amorphous 66.7SiO2-17.3B2O3-16Y2O3 (mol%); ML-r2SCAN with HSE06's shift (remark: a learned potential made the glass; this method failed a lab check); estimated optical gap E_opt from Tauc extrapolation 6.67 eV
ScB12/Cd2SeTe(001) Schottky contact; ML-r2SCAN with HSE06 band edges (remark: this method failed a lab check); φ_Bn -0.10 eV
NaCdAl3Si3O12 (No. 12); ML-HSE06; estimated E_g 5.63 eV
zinc titanium nitride (ZnTiN2) (No. 33), (110) surface plane, from the bulk band edges; ML-r2SCAN; VBM depth below vacuum 5.08 eV
Ta3Ga2Ag9Te12Se5 (No. 215); ML-HSE06 with spin-orbit coupling where it matters, averaged at 300 K, over all directions; direction-averaged hole mass from HSE06 0.64 m_0
BaLaCuTe3 (No. 63), vacancy-mediated Cu self-diffusion, ion charge: 2, path: the easiest; ML-r2SCAN+rVV10 on a learned potential's paths; migration barrier E_m 1.35 eV
crystalline Ta3ZrC4/a-Al2O3; ML-r2SCAN (remark: a learned potential made the glass; this method failed a lab check); metal gate effective work function 3.80 eV
amorphous Zn40In37Hf15Al8 oxide; ML-r2SCAN (remark: a learned potential made the glass); ε(0) 15.3
HfO2(010) [Pbca] on an ε-GaSe(0001) substrate; ML-r2SCAN+rVV10 (remark: this method failed a lab check); interface separation energy 0.34 J m⁻²
ZnWSiN4 (P1); ML-r2SCAN; estimated E_g 2.21 eV
RbNdW2O8(112) slab (No. 82); ML-RPBE; RPBE-calculated carbon adsorption energy ΔE_C* 4.80 eV
Ba2H14C16Se14O (No. 33); ML-HSE06; estimated E_g 2.22 eV
SrCaCo6Si2C2 (P4/nmm); ML-r2SCAN; plasma energy 2.54 eV
W4Ni2C(311) slab (No. 227); ML-r2SCAN; surface energy σ 3.18 J m⁻²
Br in Rh at 800 K; ML-r2SCAN; Gibbs free energy of grain boundary segregation -1.36 eV
1L MoS2 contacted by Rh(100); ML-r2SCAN+rVV10; unrelaxed work of separation W_sep 1.91 J m⁻²